Machine-learning estimates for possibly hypothetical materials (not first-principles results):

Compound & Theory & Remark & Result \\
\hline
In0.125Ga0.875As/Si0.71875Ge0.28125 on Si0.5Ge0.5(001) & ML-HSE06 + SOC & this method failed a lab check & valence-band offset (In0.125Ga0.875As minus Si0.71875Ge0.28125) 0.2 eV \\
In0.25Ga0.75As/GaAs0.25P0.75 on GaAs0.875P0.125(001) & ML-HSE06 + SOC & this method failed a lab check & conduction-band offset (GaAs0.25P0.75 minus In0.25Ga0.75As) 0.4 eV \\